Surrogate-model predictions

Task: estimate the ML-predicted HSE06 hybrid DFT result for As on O's site next to Sb on Al's site in alpha-Al2O3 (R-3c) (remark: shallow levels aren't counted).
Answer: (5+/4+) level's depth below the conduction band minimum 7.39 eV

Task: estimate the ML-HSE06 hybrid DFT result for a B-on-Si substitution neighboring N in an interstitial position in alpha-quartz silica (P3₂21, #154).
Answer: pair binding energy for B(Si)⁻ + Nᵢ⁺ → (B(Si)–Nᵢ)⁰ (positive if bound) 2.75 eV

Task: estimate the surrogate HSE06 hybrid DFT result for Hf on B's site next to a vacancy of B in BN (F-43m).
Answer: pair binding energy for Hf(B)⁺ + V(B)²⁻ → (Hf(B)–V(B))⁻ (positive if bound) 3.38 eV

Task: estimate the ML-estimated HSE06 hybrid DFT result for a S-on-N substitution neighboring O in an interstitial position in wurtzite gallium nitride (P6₃mc, #186).
Answer: pair binding energy for EF at midgap (positive if bound) -0.02 eV